{"formula": "MgNb5Rh6", "sg": "P2/m", "xc": "ML-r²SCAN", "electron-phonon resistivity at 300 K [μΩ cm]": 47}
{"formula": "Na2Ta3Se6", "sg": "P-62m", "xc": "ML-r²SCAN", "electron-phonon resistivity at 300 K [μΩ cm]": 138}